Estimated by a model fitted to DFT

With estimated HSE06, we obtain for Sr in place of one Si atom paired with Zr replacing a Si atom in α-quartz SiO2 a reaction energy gain for Sr_Si(0) + Zr_Si(0) → Sr_Si–Zr_Si(0) of 1.13 eV.
With ML-predicted HSE06, we obtain for a nearest-neighbor pair of Mn at a Ga site and substitutional Ag on the Ga sublattice in wurtzite GaN a complex binding energy with E_F at the valence band's top of 0.31 eV.
With ML-predicted HSE, we obtain for interstitial Mn next to interstitial vanadium (V, which isn't a vacancy) in diamond cubic Si (Fd-3m) a complex binding energy (isolated defects minus complex) for Fermi energy at mid-gap of 0.72 eV.
Calculations on Ca replacing an Al atom paired with Fe at an Al site in α-Al2O3 with ML-estimated HSE06 yield a charge-conserving binding energy for Ca_Al(-1) + Fe_Al(-1) → Ca_Al–Fe_Al(-2) of -0.31 eV.